Approximate values from a learned model:

Q: What does ML-r2SCAN meta-GGA give for ordered Fe2P2Se1.8S1.2 in P4mm?
A: The DOS at E_F is 0.150 per eV per atom.

Task: estimate the ML-r2SCAN+U result for the yttrium iron niobium oxide Y6FeNb3O18 in P1.
Answer: estimated slope of E_g versus the natural logarithm of volume 0.92 eV

Q: What does ML-r2SCAN meta-GGA give for the (310) surface of AlV4O8 in F-43m (from the bulk band edges)?
A: The electron affinity is 4.37 eV.

Q: What does ML-r2SCAN meta-GGA give for the calcium nitride CaN2 in C2/m?
A: The e⁻ polaron eff. mass is 1.21 m₀.

Task: estimate the ML-r2SCAN shifted to the HSE06 gap result for the magnesium hafnium chloride MgHf2Cl10 in C2/c.
Answer: birefringence Δn at long wavelengths 0.040

Q: What does ML-r2SCAN meta-GGA give for the strontium gadolinium fluoride SrGd2F8 in C2/m?
A: The largest phonon band gap is 5 cm⁻¹.

Task: estimate the ML-r2SCAN meta-GGA result for intermetallic TiTaAu2 in P4/mmm.
Answer: elastic constant C44 106.2 GPa

Task: estimate the ML-r2SCAN meta-GGA result for Sc4Cu6Ni2Ag9 in F-43m (remark: probably metallic, and in good metals electrons carry most of the heat).
Answer: glass limit of κ_lat 0.746 W/m·K

Task: estimate the ML-r2SCAN+U result for orthorhombic GdTiO3.
Answer: electron effective mass along the c axis 2.72 m₀

Q: What does ML-r2SCAN meta-GGA give for Sc5Tl2Sn4Sb5 in Pmmm?
A: The elastic constant C33 is 85 GPa.

Task: estimate the ML-r2SCAN meta-GGA result for Ca5Sc2O8 in C2/m (at 300 K).
Answer: lattice thermal conductivity at a crystallite size of 100 nm 5.2 W/m·K

Q: What does ML-r2SCAN shifted to the HSE06 gap give for the lithium manganese chromium oxide Li4MnCrO6 in C2?
A: The absorption coefficient at 589 nm from direct transitions is 0.0 per μm.

Task: estimate the ML-r2SCAN+rVV10 with HSE06 band edges result for P3121 BaZnO2(10-10) on P-3m1 Tm2O2S(01-11) (remark: 4f levels left out).
Answer: E_c(film) - E_c(substrate) -1.01 eV

Task: estimate the ML-r2SCAN+rVV10 with HSE06 band edges result for a CaF2(111)/Cu2SnS3(010) heterostructure.
Answer: E_c(film) - E_c(substrate) 3.89 eV

Task: estimate the ML-r2SCAN+rVV10 result for Pb20H28CoN4S12 in P-1.
Answer: Curie–Weiss temperature -30 K

Task: estimate the ML-r2SCAN meta-GGA result for the (011) facet of SbVO5 in Pnma.
Answer: energy of filled surface states above the top of the valence band 1.26 eV